Surrogate-model predictions

Formula & Symmetry & System & Theory & Remark & Result \\
\hline
α-Al2O3 & - & Sr replacing an Al atom paired with an extra, interstitial Mn atom & ML-predicted HSE06 & shallow levels aren't counted & distance of the -1/-2 level below the conduction band 0.55 eV \\
4H-SiC & - & Co_Si-La_Si pair & estimated HSE06 & shallow levels aren't counted & position of the +1/0 level above the VBM 0.53 eV \\
hexagonal GaN & - & Si_Ga-Fe_i complex & ML-predicted HSE06 & - & complex binding energy with E_F at the valence band's top -1.21 eV \\
MgO & Fm-3m & C on the Mg site paired with a Cd atom occupying a Mg site & ML-estimated HSE06 & shallow levels aren't counted & transition level above valence band (+2/0) 4.17 eV \\
wurtzite AlN & P63mc & C on N's site next to interstitial O & ML-HSE06 & - & binding energy (positive if they attract) (Fermi level at the conduction band's bottom) -0.9 eV \\
beta-Ga2O3 & C2/m & O_i defect paired with C on the O sublattice at nearest-neighbour distance & surrogate HSE06 & - & binding energy evaluated at mid-gap 3.11 eV \\
monoclinic HfO2 & P21/c & V_Hf-Fe_i complex & ML-estimated HSE06 & shallow levels aren't counted & transition level for 0/-1 relative to the VBM 2.09 eV \\
wurtzite ZnO & P63mc & nearest-neighbor pair of interstitial Ni and Sn in place of one Zn atom & ML-HSE06 & - & binding energy (positive if they attract) (Sn_Zn(+1) + Ni_i(0) + e⁻ → Sn_Zn–Ni_i(0)) 0.54 eV \\